Machine-learning estimates, not calculations

| Formula | Space group | Case | Functional | Remark | Result |
|---|---|---|---|---|---|
| o-HfO$_{2}$ | Pca2$_{1}$, #29 | complex formed by substitutional S on the O site and substitutional C on the Hf site | estimated HSE06 | shallow levels aren't counted | transition level above valence band (+6/+4) 1.01 eV |
| wurtzite BeO | P6$_{3}$mc, #186 | interstitial Ga diffusion, charge state -1 | ML-predicted r²SCAN | - | migration barrier 1.25 eV |
| diamond cubic Si | - | complex formed by H at an interstitial site and F at an interstitial site | ML-predicted HSE06 | - | binding energy (positive if they attract) (between neutral defects) 2.07 eV |
| β-Si$_{3}$N$_{4}$ | - | complex formed by K at an interstitial site and substitutional C on the Si site | ML-estimated HSE06 | - | binding energy (positive if they attract) (Fermi level at the valence band's top) 0.33 eV |
| GaP | F-43m | Pt migration by the interstitial mechanism, zinc-blende, charge 0 | ML-estimated r²SCAN | - | migration barrier 0.66 eV |
| tetragonal SrTiO$_{3}$ | - | complex formed by substitutional Y on the Sr site and substitutional As on the O site | estimated HSE06 | - | binding energy (positive if they attract) (As_O(+3) + Y_Sr(+1) → As_O–Y_Sr(+4)) 0.07 eV |
| rhombohedral LaAlO$_{3}$ | - | complex formed by substitutional In on the La site and substitutional Cd on the La site | surrogate HSE06 | - | binding energy (positive if they attract) (between neutral defects) 0.13 eV |
| 4H-SiC | P63mc | Cl on Si's site next to N on C's site | ML-HSE06 | - | binding energy (positive if they attract) (Cl_Si(-2) + N_C(+1) + e⁻ → Cl_Si–N_C(-2)) 2.52 eV |
| w-AlN | - | complex formed by substitutional Zr on the Al site and substitutional Mn on the Al site | surrogate HSE06 | - | binding energy (positive if they attract) (Mn_Al(-1) + Zr_Al(+1) → Mn_Al–Zr_Al(0)) 0.76 eV |
| cubic Y$_{2}$O$_{3}$ | - | complex formed by substitutional C on the Y site and substitutional Ag on the Y site | ML-HSE06 | - | binding energy (positive if they attract) (Fermi level at mid-gap) 1.19 eV |
| rock-salt TiC | Fm$\bar{3}$m, #225 | Nb–vacancy pair moving on the C sublattice | estimated r²SCAN | - | migration barrier 5.1 eV |
| BAs | F-43m | Mn migration by the interstitial mechanism, zinc-blende, charge +1 | ML-r²SCAN | - | migration barrier 1.89 eV |
| corundum Al$_{2}$O$_{3}$ | R$\bar{3}$c, #167 | interstitial C diffusion, charge state 0 | estimated r²SCAN | - | migration barrier 2.7 eV |
| sphalerite (ZnS) | - | complex formed by a S vacancy and substitutional O on the S site | estimated HSE06 | shallow levels aren't counted | transition level above valence band (+2/0) 1.58 eV |
| quartz (SiO$_{2}$) | P3$_{2}$21, #154 | complex formed by substitutional Sn on the Si site and substitutional Fe on the Si site | surrogate HSE06 | shallow levels aren't counted | transition level above valence band (-1/-2) 7 eV |
| monoclinic ZrO$_{2}$ | - | complex formed by F at an interstitial site and substitutional Ba on the Zr site | ML-estimated HSE06 | shallow levels aren't counted | transition level above valence band (0/-1) 0.97 eV |
| hexagonal GaN | - | complex formed by Na at an interstitial site and substitutional Mn on the Ga site | ML-HSE06 | - | binding energy (positive if they attract) (Mn_Ga(0) + Na_i(+1) → Mn_Ga–Na_i(+1)) 0.21 eV |
| diamond-cubic Ge | Fd-3m | Al on Ge's site next to interstitial C | ML-predicted HSE06 | shallow levels aren't counted | transition level above valence band (0/-1) 0.45 eV |
| beta-Ga$_{2}$O$_{3}$ | C2/m, #12 | complex formed by vanadium at an interstitial site and an O-on-Ga antisite defect | ML-HSE06 | - | binding energy (positive if they attract) (O_Ga(+1) + vanadium_i(+2) → O_Ga–vanadium_i(+3)) 1.48 eV |
| bixbyite In$_{2}$O$_{3}$ | - | complex formed by substitutional Ge on the In site and substitutional Ge on the In site | estimated HSE06 | - | binding energy (positive if they attract) (between neutral defects) -0.3 eV |
| rutile SnO$_{2}$ | - | complex formed by Fe at an interstitial site and substitutional Zn on the Sn site | ML-estimated HSE06 | - | binding energy (positive if they attract) (Zn_Sn(-2) + Fe_i(+2) → Zn_Sn–Fe_i(0)) 2.8 eV |
| fluorite-type CaF$_{2}$ | Fm$\bar{3}$m, #225 | interstitial vanadium diffusion, charge state +2 | ML-r²SCAN | - | migration barrier 2.34 eV |
| HfSiO$_{4}$ | I4$_{1}$/amd, #141 | complex formed by substitutional P on the O site and substitutional B on the Si site | surrogate HSE06 | shallow levels aren't counted | transition level above valence band (+4/+2) 2.25 eV |
| 2H-WSe$_{2}$ | P6$_{3}$/mmc, #194 | complex formed by substitutional Nb on the W site and substitutional Be on the W site | ML-estimated HSE06 | - | binding energy (positive if they attract) (Be_W(0) + Nb_W(-1) + h⁺ → Be_W–Nb_W(0)) 0.5 eV |